Formula & Space group & System & Functional & Remark & Result \\
\hline
TiCAu$_2$Ge$_4$ & P4mm, tetragonal & - & ML-r²SCAN & - & estimated band gap 0.00 eV \\
Mg3TcHg3As12 & R-3 & (0001) surface & ML-RPBE & - & adsorption energy of H by RPBE 0.16 eV \\
SnGaSrH & P3m1, trigonal & - & ML-r²SCAN & - & mean electron effective mass 0.177 m_e \\
ilmenite-type MgTiO$_3$(10$\bar{1}$4)–Ca(111) interface & - & - & ML-r2SCAN+rVV10 & this method failed a lab check & work of separation 1.51 J/m² \\
Cu12Al3Si & P4/mmm & (112) surface & ML-RPBE & - & adsorption energy of H by RPBE -0.19 eV \\
LiNaCsAs & P6$_3$mc, hexagonal & - & ML-r²SCAN & - & estimated band gap 0.85 eV \\
Ga$_3$Mn$_2$(116) surface & I4/mmm, tetragonal & - & ML-RPBE & - & adsorption energy of CH3 by RPBE 0.88 eV \\
RhTa$_2$Ge$_3$(012) surface & P2$_1$2$_1$2$_1$, orthorhombic & - & ML-r²SCAN & - & surface energy 1.45 J/m2 \\
Au$_{17}$Mn$_3$La$_3$Sr$_3$ & Immm, orthorhombic & - & ML-r²SCAN & - & formation energy -0.65 eV/atom \\
BiB$_3$O$_6$ (BiBO) & Pna2$_1$, orthorhombic & - & ML-r²SCAN & - & static dielectric constant 17.4 \\
SrGeO$_3$–LaAlO$_3$ heterointerface, coherently strained to (001)-oriented CaTi$_{0.75}$Ge$_{0.25}$O$_3$ & - & - & an ML model of a dielectric-dependent hybrid+SOC & this method failed a lab check & hole barrier from the first layer into the second -0.11 eV \\
ScVO4 & Cmcm & Zr on Sc's site & ML-r2SCAN with HSE06 band edges & further charges may be stable & transition level above valence band (+1/0) 3.73 eV \\